Predictions of a model fitted to DFT for materials that may not exist

formula, space group, theory, ordinary-ray index of refraction at a wavelength of 589 nm
trigonal CsTlMnI6, "P312, trigonal", ML-r2SCAN+U+rVV10 shifted to the HSE06 gap, 2.27
rhombohedral NbCoF6, "R-3, rhombohedral", ML-r2SCAN+U shifted to the HSE06 gap, 1.59
tetragonal ClScGa2O8, "I-4m2, tetragonal", ML-r2SCAN shifted to the HSE06 gap, 1.91
BaZnO2, R-3m, ML-r2SCAN shifted to the HSE06 gap, 1.73